Sr(111) on N-ended Ta2N(11−21) (ε-Fe2N structure) was studied in ML-r2SCAN+rVV10 (remark: this method failed a lab check), where its interfacial work of separation equals 1.67 J/m2.

Within ML-r2SCAN+rVV10, Y(0001) on Ta2C(0001) (remark: this method failed a lab check) is found to have an interfacial work of separation of 3.35 J/m2.

Al3Sc(111) on N-ended Ta2N(11−21) (ε-Fe2N structure) was studied in ML-r2SCAN+rVV10 (remark: this method failed a lab check), where its interfacial work of separation equals 2.47 J/m2.

Ca(111) on TiAl-terminated Ti3AlC(001) was studied in ML-r2SCAN+rVV10 (remark: this method failed a lab check), where its interfacial work of separation equals 1.59 J/m2.

Cr(110) on ReB2(10−10) was studied in ML-r2SCAN+rVV10 (remark: this method failed a lab check), where its interfacial work of separation equals 5.07 J/m2.

Ir(111) on TaSi2(10−11) was studied in ML-r2SCAN+rVV10 (remark: this method failed a lab check), where its interfacial work of separation equals 4.60 J/m2.

Cr(110) on Y2O3(110) was studied in ML-r2SCAN+rVV10 (remark: this method failed a lab check), where its interfacial work of separation equals 1.62 J/m2.

Pd(111) on Ti-terminated Ti3AlC2(0001) was studied in ML-r2SCAN+rVV10 (remark: this method failed a lab check), where its interfacial work of separation equals 5.63 J/m2.